These calculated values have been blurred a little, so none is exact.

Result for interstitial bromine at the interface of germanium grown on (001)-oriented Si0.25Ge0.75 (at a coverage of 1.59 × 10¹⁴ atoms cm⁻²) (remark: the alloy is an ordered stand-in), approximate r2SCAN meta-GGA level, energy of segregation to the interface from within Si0.25Ge0.75: -0.19 eV.
The approximate r2SCAN meta-GGA prediction for the solute segregation energy ΔE_seg referenced to a bulk-like site in Ge of a substitutional Be impurity (Ge or Si site) at the Ge-on-Si(111) interface (at a coverage of 1.95 × 10¹⁴ atoms cm⁻²) is 0.19 eV.
The approximate r2SCAN meta-GGA value of the energy of segregation to the interface from within AlAs for Bi in place of As at the interface of AlAs on GaAs(001) (0.78×10¹⁴ per cm²) is about -0.37 eV.
For a substitutional Te impurity (Ge or Si site) at the Si0.75Ge0.25-on-Si(110) interface (at a coverage of 1.19 × 10¹⁴ atoms cm⁻²) (remark: the alloy is an ordered stand-in), approximate HSE06 hybrid DFT gives the energy of segregation to the interface from within Si0.75Ge0.25 as 0.0 eV.
Next is a substitutional Mg impurity (Ge or Si site) at the Ge-on-Si(111) interface (at a coverage of 1.95 × 10¹⁴ atoms cm⁻²), where approximate HSE06 hybrid DFT puts the solute segregation energy ΔE_seg referenced to a bulk-like site in Ge at 0.0 eV.
In this work, the solute segregation energy ΔE_seg referenced to a bulk-like site in Ge for carbon replacing germanium or silicon at the interface of Si0.5Ge0.5 grown on (001)-oriented germanium (at a coverage of 0.78 × 10¹⁴ atoms cm⁻²) (remark: the alloy is an ordered stand-in) at the approximate r2SCAN meta-GGA level is about -0.12 eV.
Approximate HSE06 hybrid DFT puts the energy of segregation to the interface from within GaAs for Zn substituting for Al or Ga at the Al0.5Ga0.5As/GaAs(001) interface (at a coverage of 1.56 × 10¹⁴ atoms cm⁻²) at about 0.0 eV.
The solute segregation energy ΔE_seg referenced to a bulk-like site in Ge that approximate r2SCAN meta-GGA assigns to Mg_Ge or Mg_Si at the Ge/Si0.25Ge0.75(001) heterointerface (at a coverage of 0.79 × 10¹⁴ atoms cm⁻²) (remark: the alloy is an ordered stand-in) is about 0.0 eV.
The approximate HSE06 hybrid DFT prediction for the energy of segregation to the interface from within GaN of Se in place of N at the interface of Al0.25Ga0.75N on GaN(0001) (2.85×10¹⁴ per cm²) is 0.03 eV.
Result for substitutional Zn on the Al, Ga or In site at the In0.5Al0.5As/In0.5Ga0.5As(001) heterointerface (at a coverage of 1.44 × 10¹⁴ atoms cm⁻²), approximate HSE06 hybrid DFT level, energy of segregation to the interface from within In0.5Ga0.5As: -0.01 eV.
The entry for a substitutional Tl impurity (Ge or Si site) at the Si0.75Ge0.25-on-Si(001) interface (at a coverage of 1.69 × 10¹⁴ atoms cm⁻²) (remark: the alloy is an ordered stand-in) records the approximate HSE06 hybrid DFT solute segregation energy ΔE_seg referenced to a bulk-like site in Si as -0.14 eV.
We consider Cu in an interfacial interstitial site of the Si0.5Ge0.5/Si(111) heterostructure (at a coverage of 0.65 × 10¹⁴ atoms cm⁻²) (remark: another sort of site lies lower; the alloy is an ordered stand-in), for which the approximate r2SCAN meta-GGA energy of segregation to the interface from within Si0.5Ge0.5 is -0.2 eV.
Result for Mn substituting for Ga or In at the In0.25Ga0.75As/GaAs(001) interface (at a coverage of 1.56 × 10¹⁴ atoms cm⁻²), approximate r2SCAN meta-GGA level, energy of segregation to the interface from within GaAs: -0.3 eV.
